Within ML-DFT (r2SCAN), YWB4 (P6/mmm, #191) is found to have a predicted band gap of 0.00 eV.

Within ML-DFT (r2SCAN), Sr2InF7 (P21/c, #14) is found to have a predicted band gap of 6.09 eV.

La3Fe5O12 (Ia-3d, #230) was studied in ML-DFT (r2SCAN), where its predicted band gap equals 1.41 eV.

Within ML-TASK, Pt16Sn16S15 (P1, #1) is found to have a predicted band gap of 0.42 eV.